Machine-learning estimates, not calculations

surrogate r²SCAN+rVV10 run on cubic Na2Se(111)/tetragonal Ba2SnO4(001) interface finished: work of separation W_sep = 0.63 J/m²